{"formula": "rock-salt KH (110) with a hexagonal LiPd (10-10) overlayer, lattice match 4", "xc": "ML-r²SCAN+rVV10", "remark": "this method failed a lab check", "ideal work of separation [J m⁻²]": 1.27}
{"formula": "R-3m Al4C3(0001) on I-42d CuAlS2(110), fit 2", "xc": "ML-r²SCAN+rVV10", "remark": "this method failed a lab check", "ideal work of separation [J m⁻²]": 0.61}
{"formula": "L10 NbIr (100) with a fcc Pb (100) overlayer", "xc": "ML-r²SCAN+rVV10", "remark": "this method failed a lab check", "ideal work of separation [J m⁻²]": 2.85}
{"formula": "R-3m Ca2PI(0001) on R-3m KLaO2(0001)", "xc": "ML-r²SCAN+rVV10", "remark": "this method failed a lab check", "ideal work of separation [J m⁻²]": 0.16}
{"formula": "zircon-type TaBO₄ (100) with a monoclinic AlGa₃N₄ (010) [wurtzite (11-20)] overlayer", "xc": "ML-r²SCAN+rVV10", "remark": "this method failed a lab check", "ideal work of separation [J m⁻²]": 1.38}
{"formula": "cubic YB₁₂ (110) with an orthorhombic IrGe (001) overlayer, lattice match 3", "xc": "ML-r²SCAN+rVV10", "remark": "this method failed a lab check", "ideal work of separation [J m⁻²]": 3.18}
{"formula": "rhombohedral NaHoS₂ (10-14) with a cubic PbS (110) overlayer", "xc": "ML-r²SCAN+rVV10", "remark": "this method failed a lab check", "ideal work of separation [J m⁻²]": 0.59}
{"formula": "orthorhombic BaMgF₄ (010) with a cubic La₂O₃ (110) overlayer", "xc": "ML-r²SCAN+rVV10", "remark": "this method failed a lab check", "ideal work of separation [J m⁻²]": 0.87}
{"formula": "AlTe (0001) (P6₃/mmc) with an orthorhombic Rb₂Se₃ (010) overlayer", "xc": "ML-r²SCAN+rVV10", "remark": "this method failed a lab check", "ideal work of separation [J m⁻²]": 0.23}
{"formula": "HfO₂ (010) (Pbca) with an orthorhombic MoP₂ (010) overlayer, lattice match 2", "xc": "ML-r²SCAN+rVV10", "remark": "this method failed a lab check", "ideal work of separation [J m⁻²]": 1.12}
{"formula": "cubic BeSe (110) with a trigonal Ti₂O (0001) overlayer", "xc": "ML-r²SCAN+rVV10", "remark": "this method failed a lab check", "ideal work of separation [J m⁻²]": 2.10}
{"formula": "tetragonal CdZnTe₂ (100) [zincblende (110)] with a B20 PdGa (110) overlayer", "xc": "ML-r²SCAN+rVV10", "remark": "this method failed a lab check", "ideal work of separation [J m⁻²]": 1.07}
{"formula": "SiO₂ (100) (P4₁2₁2) with a tetragonal CuGaTe₂ (110) overlayer, lattice match 2", "xc": "ML-r²SCAN+rVV10", "remark": "this method failed a lab check", "ideal work of separation [J m⁻²]": 1.35}
{"formula": "TiO₂ (101) (P4₂/mnm) with a cubic ZrIr₃ (111) overlayer", "xc": "ML-r²SCAN+rVV10", "remark": "this method failed a lab check", "ideal work of separation [J m⁻²]": 2.30}
{"formula": "cubic PbTiO₃ (100) with a hexagonal WS₂ (0001) overlayer", "xc": "ML-r²SCAN+rVV10", "remark": "this method failed a lab check", "ideal work of separation [J m⁻²]": 0.47}
{"formula": "I41md NbP(001) on P31c Ge3N4(10-10)", "xc": "ML-r²SCAN+rVV10", "remark": "this method failed a lab check", "ideal work of separation [J m⁻²]": 3.53}